Please note that all values here are machine-learned estimates of the indicated method's results, not actual calculations or measurements. Some random noise has been added.

According to ML-estimated r2SCAN, the relaxed work of separation (cost per unit area of detaching the film, with the impurity on the more favourable face) for scheelite-type CaWO4(001) covered first with 12.9 O atoms per square nanometre and then with Au(001) (remark: not checked against measurements) equals 0.0 J/m2.
Next is Cu(111) in contact with B-ended rhenium diboride-type ReB2(0001) across an interface containing S at 13.8 atoms per nm² (remark: not checked against measurements), where ML-estimated r2SCAN puts the relaxed adhesion energy (work per area to split the interface, minimized over which surface keeps the impurity) at 0.61 J/m².
Result for Pb(111) deposited over 2.6 atoms of B per square nanometre on B-ended aluminium diboride-type ZrB2(0001) (remark: not checked against measurements), ML-estimated r2SCAN level, film-substrate work of separation (including relaxation, with the impurity remaining on the surface where it is more stable): 0.9 J/m².
Modelling Cu(111) on Co2Si-type Ni2Si(210) with 6.4e14 N atoms per square centimetre trapped beneath the film (remark: not checked against measurements) with ML-estimated r2SCAN, one finds that the relaxed work of separation (cost per unit area of detaching the film, with the impurity on the more favourable face) is about 2.2 J/m².
When rock salt-type SrO(110) covered first with 11.6 C atoms per square nanometre and then with Sn(100) (remark: not checked against measurements) is treated with ML-estimated r2SCAN, the relaxed separation work (lower of the values for leaving the impurity on the film or on the substrate) is about 0.0 J/m².
For RuAl(110) deposited over 1.1e15 S atoms per square centimetre on SrHfO3(001) (orthorhombic perovskite structure) (remark: this method failed a lab check: a work of adhesion's change between two substrates), the ML-estimated r2SCAN+rVV10 relaxed adhesion energy (work per area to split the interface, minimized over which surface keeps the impurity) is 0.4 J/m².
The short answer is that the ML-estimated r2SCAN+rVV10 work of separation after relaxation for the Cd(0001)/β-YF3-type YF3(010) stack with H at 7.2 atoms per nm² between the layers (remark: this method failed a lab check: a work of adhesion's change between two substrates) is 0.2 J/m².
Question: For Mo(110) on Mo2C(101) (ζ-Fe2N structure) with Cr at 0.92 monolayer coverage between them (remark: this method has passed no lab check, and failed one on pairs that react), what is the relaxed separation energy per unit area in ML-estimated r2SCAN+rVV10? Answer: 5.5 J/m².
According to ML-estimated r2SCAN+rVV10, the work of adhesion (energy per area to part the interface into relaxed surfaces, leaving the impurity where the energy is lower) for TiB(101) (FeB structure) covered first with 1.0e15 atoms/cm² of F and then with NiAl(110) (remark: this method has passed no lab check, and failed one on pairs that react) equals 1.1 J/m².
Question: For Pd(111) on Ti-ended TiB2(0001) (aluminium diboride structure) with 0.33 ML of N trapped beneath the film (remark: not checked against measurements), what is the work of separation (relaxed separated slabs minus the joined interface, per unit area, with the impurity on its preferred side) in ML-estimated r2SCAN? Answer: 3.0 J/m².
For an overlayer of Ti(0001) on LaScO3(010) (orthorhombic perovskite structure) with S at a dose of 6.1e14 cm^-2 at the buried interface (remark: this method failed a lab check: a work of adhesion's change between two substrates), the separation energy per unit area (after relaxation, impurity kept on the side that minimizes the energy) at the ML-estimated r2SCAN+rVV10 level of theory is about 1.5 J/m².
As for a film of In(101) on C-ended ζ-Fe2N-type W2C(110) with O impurities at 1.1e15 cm⁻² at the interface (remark: not checked against measurements), the relaxed separation work (lower of the values for leaving the impurity on the film or on the substrate) with ML-estimated r2SCAN comes out at about 0.9 J/m².
As for an interface holding Cl impurities at 1.1e15 cm⁻² between Ag(111) and Mo-ended Mo3Si(001) (A15 structure) (remark: this method has passed no lab check, and failed one on pairs that react), the separation energy per unit area (after relaxation, impurity kept on the side that minimizes the energy) with ML-estimated r2SCAN+rVV10 comes out at about 0.85 J/m2.
Using ML-estimated r2SCAN+rVV10, we find that the work of adhesion (energy per area to part the interface into relaxed surfaces, leaving the impurity where the energy is lower) for Au(111) on Ti-ended aluminium diboride-type TiB2(0001) with an amount of S equivalent to 1 ML trapped beneath the film (remark: this method has passed no lab check, and failed one on pairs that react) is 1.0 J/m².
ML-estimated r2SCAN+rVV10 predicts the relaxed work of adhesion for β-YF3-type YF3(010) coated with Zn(0001), with B impurities at 5.4e14 cm⁻² at the boundary (remark: this method failed a lab check: a work of adhesion's change between two substrates) to be 0.4 J/m2.
Method: ML-estimated r2SCAN; property: relaxed work of separation (impurity left on the energetically preferred surface); structure: an interface holding B at a dose of 1.2e15 cm^-2 between Bi(0001) and corundum-type Al2O3(0001) (remark: not checked against measurements); value: 0.42 J/m2.
